ML-r2SCAN gives Ni3Si on 3C-SiC(110) an energy per unit interface area of 2.10 J m⁻².
ML-r²SCAN+rVV10 gives C20H17F5N2O2 in P1 an E_form of -0.33 eV per atom.
ML-PBEsol predicts that the (01-18) face of tantalum carbide Ta2C3 in No. 166 has a work function Φ of 4.07 eV.
ML-r2SCAN predicts that the (100) face of thorium gold scandium silicide Th2Au3Sc4Si2 in No. 65 has a work function Φ of 3.64 eV.